Surrogate-model predictions

* C2/m NbAs2(20-1) on top of P21/c Ca3WO6(10-1): ML-r2SCAN+rVV10 (remark: this method failed a lab check: work of separation) work of interfacial separation 1.07 J m⁻²
* Fm-3m Cu(111) on top of C2/c MgGeO3(110): ML-r2SCAN+rVV10 (remark: this method failed a lab check: work of separation) work of interfacial separation 0.82 J m⁻²
* P-62m TaN(10-11) on top of Pm-3m ScRh3(110): ML-r2SCAN+rVV10 work of interfacial separation 3.68 J m⁻²
* Cmc21 MoP2(111) on top of Fm-3m Ac(100): ML-r2SCAN+rVV10 work of interfacial separation 2.56 J m⁻²
* I4/mmm MoSi2(110) on top of Pm-3m TiRe(110): ML-r2SCAN+rVV10 work of interfacial separation 5.2 J m⁻²
* Fm-3m ThGe(100) on top of Cmcm NbB(010): ML-r2SCAN+rVV10 work of interfacial separation 3.03 J m⁻²
* Fd-3m LaRh2(100) on top of P6/mmm YB2(11-20): ML-r2SCAN+rVV10 work of interfacial separation 3.12 J m⁻²
* Cmcm YGe(001) on F-43m ZnS(100): ML-r2SCAN+rVV10 (remark: this method failed a lab check: work of separation) work of interfacial separation 1.5 J m⁻²